Machine-learning estimates for possibly hypothetical materials (not calculations)

Task: estimate the ML-r²SCAN+rVV10 shifted to the HSE06 gap result for Mg2IBr3 (P-6, No. 174).
Answer: estimated absorption edge offset above Eg 0.209 eV